Neither calculated nor measured, every value below is a machine-learned model's estimate of what the named method would find. Some random noise has been added.

For one Zr atom in an interstitial position in the interfacial region of ScNi₂Ga (relaxed from COD 1523490)/Si (111) (remark: an idealized interface), the ML-predicted r2SCAN meta-GGA dopant segregation energy is about -2.7 eV.
Based on ML-predicted r2SCAN meta-GGA, the segregation energy per dopant atom for Ta at an interstitial site where Ta₂Si meets Si (100) (remark: an idealized interface) is estimated at -2.1 eV.
Property: segregation energy (final minus initial energy as the dopant leaves the semiconductor interior for the best interface site); system: an interstitial H atom at the plane of contact between Mo and Si (111) (remark: an idealized interface); ML-predicted r2SCAN meta-GGA value: -1.9 eV.
Modelling the H_i defect in the interfacial region of BaSi/Si (100) (remark: an idealized interface) with ML-predicted r2SCAN meta-GGA, one finds that the best-site segregation energy is about -1.39 eV.
The entry for interstitial F located at the SiGe (100)/Li boundary (remark: an idealized interface) records the ML-predicted r2SCAN meta-GGA segregation energy as -0.7 eV.
The dopant segregation energy for one C atom in an interstitial position at an interface site in the Sc₅Si₃/Ge (100) stack (remark: an idealized interface), according to ML-predicted r2SCAN meta-GGA, is about -3.9 eV.
Applied to interstitial Li at the junction of ScNi₂Ga and Si (110) (remark: an idealized interface), ML-predicted r2SCAN meta-GGA gives the segregation energy (final minus initial energy as the dopant leaves the semiconductor interior for the best interface site) as -0.2 eV.
In this work, the best-site segregation energy for Bi at a site normally held by Si at the junction of amorphous Sc₀.₈Y₀.₂O₁.₅ and Si (100) (remark: an idealized interface; a learned potential made the glass) at the ML-predicted r2SCAN meta-GGA level is -0.5 eV.
Applied to one Ni atom in an interstitial position at the interface that SiGe (110) forms with Hf₅Ge₃ (remark: an idealized interface), ML-predicted r2SCAN meta-GGA gives the bulk-to-interface transfer energy (dopant energy at the best interface site minus that in the semiconductor) as about -1.2 eV.
The dopant segregation energy (positive if the dopant prefers the semiconductor interior to every interface site) obtained with ML-predicted r2SCAN meta-GGA for a single Mn interstitial at the Ge (100) face beneath a layer of TaMoN (relaxed from COD 1525430) (remark: an idealized interface) is -3.02 eV.
In this work, the best-site segregation energy (interface minus semiconductor interior) for NiSi on Ge (110) with interstitial S at the interface (remark: an idealized interface) at the ML-predicted r2SCAN meta-GGA level is -1.9 eV.
For the energy of segregation (dopant at the optimal interface site minus dopant in the semiconductor) for the TiSb (relaxed from COD 1531830)/Si (100) interface with a single Mg atom replacing Si (remark: an idealized interface), the ML-predicted r2SCAN meta-GGA value is -2.6 eV.
For reference, the ML-predicted r2SCAN meta-GGA bulk-to-interface transfer energy (dopant energy at the best interface site minus that in the semiconductor) for a substitutional Te atom where CaGe meets Ge (100) (remark: an idealized interface) is about -2.7 eV.
The short answer is that the ML-predicted r2SCAN meta-GGA segregation energy (energy change on moving the dopant from inside the semiconductor to its most stable interface site) for interstitial Ni at the interface of Si (110) with an overlayer of EuSi₂ (remark: an idealized interface) is about -2.0 eV.
Evaluating the interface segregation energy for an extra W atom between lattice sites sitting between the Mg film and the Si (110) surface (remark: an idealized interface) with ML-predicted r2SCAN meta-GGA gives -1.8 eV.
This section concerns one In atom in place of a host Si atom at an interface site in the amorphous La₀.₈Si₀.₂O₁.₆/Si (100) stack (remark: an idealized interface; a learned potential made the glass), whose interfacial dopant segregation energy in ML-predicted r2SCAN meta-GGA is -0.6 eV.
For Sn occupying one Si site at the interface of amorphous Ga₀.₇La₀.₃O₁.₅ on Si (100) (remark: an idealized interface; a learned potential made the glass), the bulk-to-interface segregation energy expected from ML-predicted r2SCAN meta-GGA is 0.2 eV.
According to ML-predicted r2SCAN meta-GGA, the interface segregation energy (referenced to the dopant inside the semiconductor, negative if the best interface site attracts it) for As on a host lattice site placed at the ScGe-on-SiGe (100) interface (remark: an idealized interface) equals -0.1 eV.
